ML-r2SCAN with HSE06 band edges predicts that Ga on S's site in K3NaGa4S8 (space group C2/c) (in the growth that favours it most) (remark: further charges may be stable) has a formation energy (E_F = E_g/2) of 2.29 eV.
ML-r2SCAN with HSE06 band edges predicts that Sc vacancy in ScGaGe2O7 (space group C2/m) (in the growth that favours it most) (remark: further charges may be stable) has a formation energy (E_F = E_g/2) of 4.66 eV.
ML-r2SCAN with HSE06 band edges gives the point defect Cl_O in SnIr2O6 (space group C2/c) (at the chemical potential limit most favorable to the defect) (remark: further charges may be stable) a formation energy (E_F = E_g/2) of 2.47 eV.
ML-r2SCAN with HSE06 band edges predicts that the point defect Mn_Mg in MgZnSeS (space group R3m) (at the chemical potential limit most favorable to the defect) (remark: further charges may be stable) has a formation energy (E_F = E_g/2) of -0.17 eV.
ML-r2SCAN+rVV10 with HSE06 band edges predicts that N on O's site in BaO3 (space group P-421m) (in the growth that favours it most) (remark: further charges may be stable) has a formation energy (E_F = E_g/2) of 2.45 eV.
ML-r2SCAN+rVV10 with HSE06 band edges predicts that the point defect Cr_Sn in Li2HgSnTe2Se2 (space group C2) (at the chemical potential limit most favorable to the defect) (remark: further charges may be stable) has a formation energy (E_F = E_g/2) of 1.55 eV.
ML-r2SCAN with HSE06 band edges predicts that the point defect W_Ta in Sr4RhTaO8 (space group Cmmm) (at the chemical potential limit most favorable to the defect) (remark: further charges may be stable) has a formation energy (E_F = E_g/2) of 0.96 eV.
an ML model of the study of a defect (r2SCAN, against HSE06's band edges) predicts that Cr on Cu's site in Cu2GeTeS2 (space group Imm2) (remark: further charges may be stable) has a defect formation enthalpy at mid-gap E_F under the growth conditions most favourable to the defect of 1.62 eV.
ML-r2SCAN+rVV10 with HSE06 band edges gives La on Hf's site in HfS2 (space group P63/mmc) (in the growth that favours it most) (remark: further charges may be stable) a formation energy (E_F = E_g/2) of 1.93 eV.
an ML model of the study of a defect (r2SCAN, against HSE06's band edges, with one trapped carrier's self-interaction removed) predicts that the point defect H_i in Ba3Y2O6 (space group I4/mmm) (remark: further charges may be stable) has a defect formation enthalpy at mid-gap E_F under the growth conditions most favourable to the defect of 0.39 eV.
ML-r2SCAN+rVV10 with HSE06 band edges predicts that the point defect F_i in GeNO3F (space group P21/c) (at the chemical potential limit most favorable to the defect) (remark: further charges may be stable) has a formation energy (E_F = E_g/2) of 1.78 eV.
ML-r2SCAN with HSE06 band edges predicts that the point defect Cu_Ge in Be2GeSiSb4 (space group I-4) (at the chemical potential limit most favorable to the defect) (remark: further charges may be stable) has a formation energy (E_F = E_g/2) of 1.23 eV.
ML-r2SCAN+rVV10 with HSE06 band edges predicts that the point defect Mg_Bi in Bi3GaTe6 (space group Cmc21) (at the chemical potential limit most favorable to the defect) (remark: further charges may be stable) has a formation energy (E_F = E_g/2) of 0.49 eV.
an ML model of the study of a defect (r2SCAN+rVV10, against HSE06's band edges) predicts that the point defect F_Se in Sc2GeSe4 (space group Fd-3m) (remark: further charges may be stable) has a defect formation enthalpy at mid-gap E_F under the growth conditions most favourable to the defect of 1.42 eV.
ML-r2SCAN with HSE06 band edges predicts that the point defect V_Ag in Ag2HfTe2Se (space group C2/m) (at the chemical potential limit most favorable to the defect) (remark: further charges may be stable) has a formation energy (E_F = E_g/2) of -0.10 eV.
ML-r2SCAN+rVV10 with HSE06 band edges gives the point defect Au_i in SrCaSe2 (space group P4/nmm) (at the chemical potential limit most favorable to the defect) (remark: further charges may be stable) a formation energy (E_F = E_g/2) of 1.82 eV.